NdCd(110) [Pm-3m]/AlP(110) [F-43m] interface / ML-r²SCAN+rVV10 (remark: this method failed a lab check) / work of separation per unit area: 1.9 J/m2
Sn2Pb2YNd [R-3m, no. 166] / ML-r²SCAN / heat of formation: -0.6 eV atom⁻¹
monolayer PbI2 on Tl(10-10) / ML-r²SCAN+rVV10 with HSE06 band edges (remark: this method failed a lab check) / φBn: -0.4 eV
Ti3GaN2 [P6_3/mmc, no. 194], neutral vacancy on the N sublattice (VN), N-rich / ML-r²SCAN / defect formation enthalpy ΔHf: 3.8 eV
SnAsSe glass (atomic ratio Sn:As:Se = 14:22:64) / ML-r²SCAN+rVV10 (remark: a learned potential made the glass) / mass density ρm: 4.7 g cm⁻³
LaAlO3(110) [Pm-3m] with a GeTe(100) [Fm-3m] overlayer, coincidence cell 3 / ML-r²SCAN+rVV10 with HSE06 band edges / valence band offset ΔEv (positive if lower in LaAlO3): 3.7 eV
amorphous Si54Y31Al15 oxynitride with 9% N / an ML model of a learned potential / ρ_mass: 3.4 g cm⁻³
IrSrO4 [P3_221, no. 154] / ML-r²SCAN / static dielectric constant: 18
Sn4Pt3IrLa2 [P-3m1, no. 164] / ML-r²SCAN / Drude plasma frequency: 4.0 eV
MoAg2TiS6 [R-3, no. 148] / ML-r²SCAN / G-modulus: 22 GPa
GaAl4BN6 [Cm, no. 8], antisite N on the B sublattice (NB) / ML-HSE06 (remark: further charges may be stable) / transition level ε(0/-) measured from the VBM: 2.3 eV
crystalline Pd3Lu/amorphous Al2O3 / ML-r²SCAN (remark: a learned potential made the glass) / rigid work of separation: 2.2 J/m2
Cs4PbBr6 (tetracesium lead hexabromide) [R-3c, no. 167] / ML-r²SCAN and r²SCAN+rVV10 / static dielectric constant: 7
C13H9N4S3 [P-1, no. 2], T = 300 K / ML-r²SCAN+rVV10 / lattice thermal conductivity κ_pure of isotopically pure material: 1.8 W/(m·K)
crystalline LuFe on amorphous Al2O3 with 7 O/nm² between them / ML-r²SCAN (remark: a learned potential made the glass) / rigid work of separation: 3.1 J/m2
(10-11)-oriented PrAg3S3 surface [R-3, no. 148] / ML-r²SCAN / specific surface energy: 0.4 J/m2
C49-TiSi2/AlGaSb2(110) stack / ML-r²SCAN / interface energy: 1.1 J/m2
fcc silver, isolated Zr impurity / ML-r²SCAN / dissolution energy from the elemental solute: 0.4 eV
α-lead tetragermanate / ML-HSE06 / predicted energy band gap: 5.1 eV
YRh5/Si(110) stack, with segregated Cl / ML-r²SCAN with HSE06 band edges (remark: this method failed a lab check) / φBn: 0.6 eV
TaBS4 [I4_1/amd, no. 141] / ML-DD-r²SCANH with spin-orbit coupling / predicted energy band gap: 1.2 eV
Bi3Sn2Ba3 [C2/m, no. 12] / ML-r²SCAN+rVV10 / bulk modulus K: 32 GPa
KNdF4 [R-3m] / ML-r²SCAN+U / G-modulus: 30 GPa
(100)-oriented Ta8CuAg3Br48 surface [P-1, no. 2] / ML-r²SCAN+D4 / specific surface energy: 0.1 J/m2
ScWP3O12 [R-3, no. 148] / ML-r²SCAN / static dielectric constant: 11
Fe3Lu2Er6Tb9O30 [P-1, no. 2] / ML-r²SCAN, with HSE06's ε∞ / static dielectric constant: 18
CaCu2(As2O7)2 [P-1] / ML-r²SCAN / electron band mass: 10 m0
TcMo16Zn6LiO56 [P1, no. 1] / ML-r²SCAN / bulk modulus K: 22 GPa
single-layer MoS2 supported on ZrTe2 / ML-r²SCAN+rVV10 with HSE06 band edges (remark: this method failed a lab check) / φBn: 0.8 eV
amorphous SiO2/HfO2 gate stack with 50% Mg–50% Ta oxide dipole layer / ML-r²SCAN (remark: a learned potential made the glass; this method failed a lab check; the HfO2 is largely crystalline) / Vt shift: -0.16 V
NpInTi2Br8 [P2/m, no. 10] / ML-r²SCAN+rVV10 / electron band mass: 13 m0
double-layer LuOBr / ML-r²SCAN+rVV10 (remark: this method failed a lab check) / separation energy per unit area: 0.27 J/m2